A fitted model's guesses for materials that may not exist (not calculations):

* AgCd2AlS4 (Pmn21), Ag migration by the vacancy mechanism, charge: 1, path: the easiest: ML-HSE06 on a learned potential's paths migration energy 1.1 eV
* Zr2N (P42/mnm), N migration by the vacancy mechanism, path: the easiest: ML-r²SCAN on a learned potential's paths migration energy 2.7 eV
* triclinic barium disilicate (P-1, no. 2), vacancy-mediated barium self-diffusion, ion charge: 2, path: the easiest: ML-r²SCAN on a learned potential's paths migration energy 1.9 eV
* bcc tungsten, vacancy-mediated tungsten self-diffusion, path: the easiest: ML-r²SCAN on a learned potential's paths migration energy 2.1 eV
* tetragonal indium (I4_1/amd, no. 141), vacancy-mediated indium self-diffusion, path: the easiest: ML-r²SCAN on a learned potential's paths migration energy 0.1 eV
* Ca2Nb2O7 (Fd-3m), Ca migration by the interstitial mechanism, charge: 2, path: the easiest: ML-HSE06 on a learned potential's paths migration energy 1.0 eV
* rhombohedral tantalum titanium tungsten carbide Ta7Ti14W9C (R-3m, no. 166), vacancy-mediated titanium self-diffusion, path: the easiest: ML-r²SCAN on a learned potential's paths migration energy 1.1 eV
* orthorhombic molybdenum platinum boride Mo2PtB2 (Immm, no. 71), vacancy-mediated boron self-diffusion, path: the easiest: ML-r²SCAN on a learned potential's paths migration energy 1.9 eV
* cubic yttrium antimonide (Fm-3m, no. 225), vacancy-mediated yttrium self-diffusion, ion charge: 3, path: the easiest: ML-r²SCAN on a learned potential's paths migration energy 2.4 eV
* orthorhombic Mo4RhSe4Te4W4 (Pnma, no. 62), selenium interstitial migration, path: the easiest: ML-r²SCAN on a learned potential's paths migration energy 0.6 eV
* orthorhombic neodymium yttrium nitride NdYN2 (Pna2_1, no. 33), vacancy-mediated neodymium self-diffusion, ion charge: 3, path: the easiest: ML-r²SCAN on a learned potential's paths migration energy 1.8 eV
* trigonal intermetallic In3FeNi3Pt5 (P3m1, no. 156), vacancy-mediated nickel self-diffusion, path: the easiest: ML-r²SCAN on a learned potential's paths migration energy 1.5 eV
* BeGa2SnAs4 (I-42m), Be migration by the vacancy mechanism, charge: 2, path: the easiest: ML-HSE06 on a learned potential's paths migration energy 2.3 eV
* rhombohedral intermetallic Sr2RhIr3 (R-3m, no. 166), rhodium interstitial migration, path: the easiest: ML-r²SCAN on a learned potential's paths migration energy 0.9 eV
* orthorhombic rubidium lithium molybdenum sulfide RbLiMo3S10 (Pnma, no. 62), lithium interstitial migration, ion charge: 1, path: the easiest: ML-HSE06 on a learned potential's paths migration energy 0.4 eV
* orthorhombic B3PS3 (C222_1, no. 20), vacancy-mediated phosphorus self-diffusion, ion charge: 1, path: the easiest: ML-HSE06 on a learned potential's paths migration energy 2.4 eV
* NaInTeSe (Aea2), Se migration by the interstitial mechanism, path: the easiest: ML-r²SCAN+rVV10 on a learned potential's paths migration energy 0.4 eV
* hexagonal rubidium calcium tantalum oxide RbCaTa3O9 (P-6c2, no. 188), rubidium interstitial migration, ion charge: 1, path: the easiest: ML-r²SCAN on a learned potential's paths migration energy 1.5 eV
* tetragonal magnesium zinc telluride MgZnTe2 (P-4m2, no. 115), magnesium interstitial migration, ion charge: 2, path: the easiest: ML-r²SCAN+rVV10 on a learned potential's paths migration energy 0.5 eV
* GaAlO3 (R32), O migration by the vacancy mechanism, charge: -2, path: the easiest: ML-HSE06 on a learned potential's paths migration energy 1.6 eV
* monoclinic barium chromate (P2_1/c, no. 14), vacancy-mediated barium self-diffusion, ion charge: 2, path: the easiest: ML-r²SCAN on a learned potential's paths migration energy 1.6 eV
* orthorhombic Ag2K2S4Si (Fddd, no. 70), vacancy-mediated silver self-diffusion, ion charge: 1, path: the easiest: ML-HSE06 on a learned potential's paths migration energy 0.7 eV
* monoclinic B2Br12NaSr2Tl (Cm, no. 8), bromine interstitial migration, ion charge: -1, path: the easiest: ML-HSE06 on a learned potential's paths migration energy 0.3 eV
* orthorhombic gadolinium yttrium oxide Gd7YO12 (I2_12_12_1, no. 24), vacancy-mediated yttrium self-diffusion, ion charge: 3, path: the easiest: ML-r²SCAN on a learned potential's paths migration energy 2.6 eV